Machine-learning estimates for materials that may not exist (not calculations)

ML-HSE run on AlW2Se3SBr2Cl (space group P1) finished: estimated energy gap = 1.96 eV
ML-HSE run on NH4LuCl4 (space group C2/c) finished: estimated energy gap = 6.38 eV
ML-HSE run on Y2SrCu2N2 (space group P4/mbm) finished: estimated energy gap = 0.00 eV
ML-HSE run on Ni2InRuO6 (space group Cm) finished: estimated energy gap = 1.71 eV
ML-HSE run on V5Zn6Cu10Ru3 (space group I4/mmm) finished: estimated energy gap = 0.00 eV
ML-HSE run on CoNi4AsC6 (space group C2/m) finished: estimated energy gap = 0.00 eV
ML-HSE run on Cs2Sn2Te3 (space group I213) finished: estimated energy gap = 1.46 eV
ML-HSE run on RbPaAs2O6 (space group R-3) finished: estimated energy gap = 4.29 eV
ML-DD-r2SCANH run on Mg10PtBi4 (space group I4/m) finished: estimated energy gap = 0.33 eV
ML-HSE run on Nb4CuXeF25 (space group C2/m) finished: estimated energy gap = 2.62 eV
ML-GW (G₀W₀@HSE06) run on SrCaCd2O4 (space group Cmmm) finished: estimated energy gap = 3.19 eV
ML-HSE run on Ag8Sr3PdGa4F28 (space group P1) finished: estimated energy gap = 3.03 eV
ML-DD-r2SCANH with spin-orbit coupling run on K2PbSi3O9 (space group P-6) finished: estimated energy gap = 5.89 eV
ML-HSE run on FrAg3S2 (space group P-3m1) finished: estimated energy gap = 2.83 eV
ML-GW (G₀W₀@r2SCAN) run on KNaLiAs (space group P-1) finished: estimated energy gap = 1.53 eV
ML-HSE run on BaAu2SiSe4 (space group I222) finished: estimated energy gap = 1.33 eV
ML-HSE run on Co2CuPd4Pt (space group Pmm2) finished: estimated energy gap = 0.00 eV
ML-HSE run on K4Pr3CrS8 (space group R-3m) (remark: 4f levels left out) finished: estimated energy gap = 2.60 eV
ML-G0W0 with spin-orbit coupling run on Zn4Ag3GaTi2Te8 (space group P222) finished: estimated energy gap = 0.89 eV
ML-HSE run on Cs3Cu2ClF9 (space group P-3m1) finished: estimated energy gap = 0.09 eV
ML-HSE run on Sr(IO3)2 (strontium iodate) (space group P21) finished: estimated energy gap = 5.15 eV
ML-HSE run on Ca2BiCrO6 (space group Cmc21) finished: estimated energy gap = 2.35 eV
ML-HSE run on Li4SnSe4 (space group Imm2) finished: estimated energy gap = 2.50 eV
ML-HSE run on BaNa9Cr10In3S25 (space group P21/c) finished: estimated energy gap = 2.13 eV
ML-HSE run on CaTaO2N (space group P21/c) finished: estimated energy gap = 2.48 eV
ML-DD-r2SCANH with spin-orbit coupling run on KLaN2H2 (space group R-3m) finished: estimated energy gap = 3.87 eV
ML-HSE run on RbPuH2Br8 (space group P-1) finished: estimated energy gap = 1.65 eV
ML-HSE run on Y2TeSeI2 (space group Pm) finished: estimated energy gap = 2.50 eV
ML-HSE run on Li6MgF8 (space group R-3) finished: estimated energy gap = 10.24 eV
ML-HSE run on MgCdP4Pb2O14 (space group C2/m) finished: estimated energy gap = 5.48 eV
ML-HSE run on Ra6AgS5 (space group P21/m) finished: estimated energy gap = 0.00 eV
ML-HSE run on IrSbSe4 (space group P21/m) finished: estimated energy gap = 0.36 eV